# Surrogate-model predictions (not simulated directly)

- Y2Ir3AuGa4 (P-4m2): ML-r²SCAN real part of the dielectric function at 633 nm -3.6